Surrogate-model predictions

* Zr₅Te₆(11-20)/ThRh₃(110) junction: ML-estimated r2SCAN+rVV10 work of separation (WoS) 3.54 J/m2
* Fm-3m YSe(100) on I-42d CuInTe2(001): ML-estimated r2SCAN+rVV10 (remark: this method failed a lab check: work of separation) work of separation (WoS) 1.14 J/m2
* CuPd(110) on a molybdenum monocarbide (10−11) substrate: ML-estimated r2SCAN+rVV10 (remark: this method has passed no lab check, and failed one on pairs that react) interfacial cleavage energy 3.49 J/m2
* palladium monogermanide (011)/molybdenum trioxide (100) junction: ML-estimated r2SCAN+rVV10 (remark: this method failed a lab check: work of separation) work of separation (WoS) 0.69 J/m2